These calculated values have been blurred a little, so none is exact.

Density functional theory with approximate r²SCAN puts the upper limit of the migration energy for three-dimensional diffusion for diffusion of interstitial Fe in hexagonal lanthana (singly positive, unpaired electrons: 3) at about 1.5 eV.
The approximate HSE06 value of the dopant energy at the interface relative to that in bulk GaN for Se in place of N at the interface of Al0.25Ga0.75N on GaN(0001) (2.85×10¹⁴ per cm²) is 0.0 eV.
In the case of ZnO(000-1) with a Ti<sub>3</sub>SiC<sub>2</sub> overlayer (remark: this method failed its lab check), the p-type Schottky barrier from approximate r²SCAN with HSE06 band edges is 3.12 eV.
In the approximate r²SCAN (VASP, relaxed) description of wide sample 2 of the junction between Si<sub>0.5</sub>Ge<sub>0.5</sub> and amorphous Ti<sub>0.50</sub>(Si,Ge)0.50 with Se in place of Si in atomic plane 1 (site 6, coordination 3 Ti + 3 Si), the change in electron barrier height (ΔΦ<sub>B</sub>,n) is about -0.1 eV.
Note on a complex of N replacing O and N replacing O in B4 zinc(II) oxide: (1-/2+) charge transition level above the VBM with approximate r²SCAN is about 1.1 eV.
For Al- or Ga-site Cd at the Al<sub>0.5</sub>Ga<sub>0.5</sub>As-on-GaAs(001) interface (impurity sheet density 1.56×10¹⁴ cm⁻²), approximate HSE06 gives the dopant energy at the interface relative to that in bulk Al<sub>0.5</sub>Ga<sub>0.5</sub>As as 0.0 eV.
The approximate HSE06 number for the dopant energy at the interface relative to that in bulk GaN of Ge in place of Al or Ga at the interface of Al0.25Ga0.75N on GaN(0001) (2.85×10¹⁴ per cm²) is about 0.11 eV.
Q: What is the approximate r²SCAN with HSE06 band edges p-type Schottky barrier for AlGaAs<sub>2</sub>(110) with a Mo<sub>2</sub>C overlayer (remark: this method failed a lab check: a barrier's change between two contacts on one III–V crystal; this method failed a lab check: a barrier's change between two nitrides or other such compounds on Si or Ge)? A: about 1.00 eV.
Q: What is the approximate r²SCAN+rVV10 with HSE06 band edges conduction band offset E<sub>c</sub>(MoSe<sub>2</sub>) − E<sub>c</sub>(In<sub>2</sub>Se<sub>3</sub>-down) for the 2D heterostructure MoSe<sub>2</sub>/In2Se3-down? A: 0.26 eV.
For a complex of W replacing Hf and La replacing Hf in HZO (No. 7, alloy in an ordered configuration), we find the approximate HSE06 complex binding energy (positive if bound) for neutral defects to be 3.89 eV.
Within the approximate HSE06 approximation, the migration barrier in all three dimensions for Ga-vacancy-assisted migration of Ga-site Hf in zinc-blende gallium antimonide (doubly negative) (remark: At the lowest form or the saddle a carrier is only weakly bound, and spreads over much of the supercell) takes the value 2.16 eV.
In this work, the valence band offset E<sub>v</sub>(CaF<sub>2</sub>) − E<sub>v</sub>(SiO<sub>2</sub>) for fluorite CaF<sub>2</sub>(111) on SiO<sub>2</sub>(110) [I-42d] at the approximate r²SCAN+rVV10 with HSE06 band edges level is -1.5 eV.
System: S for Si in the film (site 1, with 3 Ge and 1 Si as neighbours) at a contact of amorphous Ti0.50(Si,Ge)0.50 on Si0.5Ge0.5, wide sample 1; functional: approximate HSE06 + SOC; change in electron barrier height (ΔΦ<sub>B</sub>,n): about -0.22 eV.
At the approximate HSE06 level, the complex binding energy (positive if bound) for neutral defects for a complex of an As vacancy defect and Zn replacing Ga in CuAu-I ordered GaInAs<sub>2</sub> (alloy in an ordered configuration) is 1.33 eV.
